{"compound": "NaInF4", "space_group": "No. 14", "method": "ML-DFT-HSE06", "predicted Eg [eV]": 6.6}
{"compound": "C6H4Cl2MnN2", "space_group": "No. 14", "method": "ML-DFT-HSE06", "predicted Eg [eV]": 3.4}